Estimated by a model fitted to DFT

- C [Fd-3m], Al on C's site next to interstitial Fe: ML-HSE06 charge-neutral pair binding energy 4.58 eV
- germanium, C_Ge-Se_Ge complex: ML-predicted HSE06 energy gain upon C_Ge(0) + Se_Ge(+2) + e⁻ → C_Ge–Se_Ge(+1) 0.19 eV
- β-Ga2O3, V_O defect immediately neighbouring a single B atom replacing Ga: ML-predicted HSE06 binding energy (positive if they attract) (B_Ga(0) + v_O(+2) → B_Ga–v_O(+2)) 1.14 eV
- monoclinic HfO2 [P21/c], Ba on Hf's site next to Na on Hf's site: ML-predicted HSE06 complex binding energy with E_F at the host's own trapped hole's level 0.76 eV
- h-BN [P63/mmc], P on N's site next to Y on B's site: ML-HSE06 binding energy (positive if they attract) (P_N(+2) + Y_B(+1) → P_N–Y_B(+3)) 2.15 eV
- CaF2 [Fm-3m], Sr on Ca's site next to interstitial vanadium (V, which isn't a vacancy): estimated DFT-HSE06 binding energy (neutral pair from neutral constituents, positive means attraction) 0.25 eV
- zinc-blende SiGe [F-43m], N in place of one Si atom paired with a Sb_Si substitution, an ordered alloy: ML-predicted HSE06 binding energy of the pair in charge state 0 0.64 eV
- zircon, ZrSiO4, Fe_Zr-Sc_Zr complex: ML-HSE06 binding energy of the 0 complex 0.35 eV
- bixbyite In2O3, Al_In-Si_O complex: estimated HSE06 binding energy (positive if they attract) (Al_In(0) + Si_O(+6) → Al_In–Si_O(+6)) 1.51 eV
- m-ZrO2, first-neighbour pair formed by an extra Ni atom between lattice sites and F at an interstitial site: surrogate HSE06 binding energy (positive if they attract) (F_i(0) + Ni_i(+2) → F_i–Ni_i(+2)) 0.57 eV
- cassiterite (SnO2), Nb-on-Sn substitution in the first coordination shell of the Sr-on-Sn substitution: surrogate HSE06 binding energy associated with Nb_Sn(+1) + Sr_Sn(-2) → Nb_Sn–Sr_Sn(-1) 1.31 eV
- wurtzite AlN, Fe on Al's site next to Re on Al's site: surrogate HSE06 charge-conserving binding energy for Fe_Al(-1) + Re_Al(-1) → Fe_Al–Re_Al(-2) 0.02 eV
- 3C-SiC, Be on Si's site next to Br on Si's site: ML-estimated HSE06 binding energy (positive if they attract) (Be_Si(-1) + Br_Si(+1) → Be_Si–Br_Si(0)) 1.8 eV
- InGaZnO4 [P2/m], nearest-neighbor pair of Zr on the Zn site and Si substituting for O, an ordered alloy: ML-estimated HSE06 binding energy with the Fermi level at the conduction band's bottom 1.84 eV
- litharge-type SnO, extra, interstitial Cr atom beside Na at a Sn site: ML-HSE06 binding energy for Na_Sn(-1) + Cr_i(+2) → Na_Sn–Cr_i(+1) 0.94 eV
- silicon, 1NN complex of a single C interstitial with the Mg-on-Si substitution: ML-predicted HSE06 binding energy of the complex formed via Mg_Si(0) + C_i(0) → Mg_Si–C_i(0) 2.05 eV
- alpha-quartz GeO2 [P3121], single Mo atom replacing Ge next to H at an interstitial site: estimated HSE06 energy gain upon Mo_Ge(0) + H_i(-1) → Mo_Ge–H_i(-1) 0.94 eV
- zinc-blende GaP, interstitial Na beside Sb on the Ga site: ML-estimated HSE06 stabilization energy of the pair in Sb_Ga(0) + Na_i(+1) → Sb_Ga–Na_i(+1) 0.26 eV
- α-Al2O3, Fe on Al's site next to Hf on Al's site: surrogate HSE06 binding energy of the -1 complex 1.17 eV
- zinc-blende GaAs [F-43m], nearest-neighbor pair of sodium on the gallium site and molybdenum in place of one gallium atom: ML-estimated HSE06 binding energy (positive if they attract) (between neutral defects) 1.66 eV
- wurtzite GaN, Ni_i interstitial beside Hf at a Ga site: ML-predicted HSE06 binding energy associated with Hf_Ga(+1) + Ni_i(0) → Hf_Ga–Ni_i(+1) 0.15 eV
- bulk 2H-WSe2, carbon substituting for tungsten next to sodium in place of one tungsten atom: surrogate HSE06 binding energy (positive if they attract) (Fermi level at the conduction band's bottom) -0.15 eV
- 2H-WS2 [P63/mmc], S on W's site next to interstitial Fe: ML-HSE06 binding energy (positive if they attract) (between neutral defects) 2.14 eV
- 2H-MoS2 [P63/mmc], nearest-neighbour pair of an extra K atom between lattice sites and Si occupying one Mo site: estimated HSE06 binding energy (positive if they attract) (Si_Mo(-1) + K_i(+1) → Si_Mo–K_i(0)) 0.66 eV